compound	functional	remark	W_sep [J/m2]
film of cubic ScS(100) on tetragonal ZnP2(001)	ML-r²SCAN+rVV10	this method failed a lab check	0.73
film of orthorhombic Sr3As4(010) on orthorhombic BaAu2P4(001)	ML-r²SCAN+rVV10	this method failed a lab check	1.05
F-43m CuCl(100) on Fd-3m C(100)	ML-r²SCAN+rVV10	this method failed a lab check	2.26
film of cubic RbH(100) on C15 YNi2(111)	ML-r²SCAN+rVV10	this method failed a lab check	1.26
I41/a SrMoO4(112) on 4H SiC(11-20)	ML-r²SCAN+rVV10	this method failed a lab check	1.66
Fm-3m CaF2(110) on P-3m1 Ag2F(01-11)	ML-r²SCAN+rVV10	this method failed a lab check	0.75
film of trigonal SrMg2As2(0001) on tetragonal HfO2(001)	ML-r²SCAN+rVV10	this method failed a lab check	0.89
film of monoclinic HfO2(111) on wurtz-kesterite Ag2ZnSiS4(010)	ML-r²SCAN+rVV10	this method failed a lab check	0.71
film of rhombohedral YOF(0001) on cubic BaO(100)	ML-r²SCAN+rVV10	this method failed a lab check	0.35
film of cubic BeSe(110) on monoclinic Ga2O3(100)	ML-r²SCAN+rVV10	this method failed a lab check	0.44
film of rhombohedral BaSnF6(11-20) on cubic Mg2Sn(111)	ML-r²SCAN+rVV10	this method failed a lab check	0.80
Pm-3m ErMg(110) on R-3m Bi2Te3(0001)	ML-r²SCAN+rVV10	this method failed a lab check	1.71
film of orthorhombic NiSi(111) on hexagonal Ho(0001)	ML-r²SCAN+rVV10	this method failed a lab check	3.93
Fd-3m Y2Ti2O7(110) on F-43m YNiSb(110)	ML-r²SCAN+rVV10	this method failed a lab check	1.08
film of hexagonal Na3Sb(0001) on tetragonal HfO2(001), fit 2	ML-r²SCAN+rVV10	this method failed a lab check	0.51
film of tetragonal TiH2(101) on monoclinic Ba2ZnO3(001)	ML-r²SCAN+rVV10	this method failed a lab check	1.04